To the reader: each result here is what a machine-learned model estimates the named functional would give, not a calculation or measurement. Some random noise has been added.

If ML-HSE06 is used for a Br–Y defect pair (Br_C–Y_Si) in 4H-SiC, the resulting pair binding energy (neutral pair from neutral constituents, energy cost of separating the pair) is 2.8 eV.
Within ML-HSE06, the pair binding energy (neutral pair from neutral constituents, positive means attraction) for the Cr$_{Ga}$-Au$_{In}$ complex in CuAu-I ordered InGaAs$_2$ (P$\bar{4}$m2, chemically ordered alloy) comes to 0.5 eV.
For the association energy (neutral pair from neutral constituents, positive means attraction) for a substitutional arsenic impurity at the oxygen site paired with gold at an interstitial site in hafnon (HfSiO₄), the ML-HSE06 value is 2.2 eV.
With the ML-HSE06 functional, the binding energy E<sub>b</sub> (neutral pair from neutral constituents, positive = bound) for interstitial S next to interstitial Ta in α-Al2O3 (R-3c) works out to 6.0 eV.
Our ML-HSE06 estimate of the pairing energy (neutral defects, energy cost of separating the pair) for Sb_Ga–V_Ga in beta-Ga₂O₃ is 5.55 eV.
Note on a Hf–Sb defect pair (Hf_In–Sb_As) in CuAu-I ordered As2GaIn (ordered arrangement of the alloy atoms): pairing energy (neutral pair from neutral constituents, positive means attraction) with ML-HSE06 is about 0.3 eV.
For reference, the ML-HSE06 binding energy (positive if they attract) (between neutral defects) for a Si dopant on a Hf site adjacent to a Ta dopant on a Hf site in monoclinic HfO2 (P21/c, no. 14) is about 0.5 eV.
Density functional theory with ML-HSE06 puts the E_bind (neutral pair from neutral constituents, energy cost of separating the pair) for a complex of the Ti vacancy and H on the O site (V_Ti–H_O) in rutile titania (P4₂/mnm, No. 136) at 3.7 eV.
With ML-HSE06, the association energy (positive if bound) for neutral defects for a pair made of the fluorine interstitial and the titanium interstitial in diamond (C) is about 4.6 eV.
Within ML-HSE06, the pair dissociation energy (energy needed to split the neutral pair into isolated neutral defects) for the 1NN complex of an extra Al atom on the monolayer with the Sc adatom in monolayer WSe₂ comes to 1.6 eV.
The ML-HSE06 data give the binding energy (energy released on pairing) for neutral defects for Cu on Al's site next to Re on Al's site in theta-Al2O3 (C2/m) as 1.8 eV.
This section concerns substitutional P on the O site next to interstitial Ni (P_O–Ni_i) in zircon-type ZrSiO4, whose pair binding energy for neutral pair from neutral constituents (positive if bound) in ML-HSE06 is 4.4 eV.
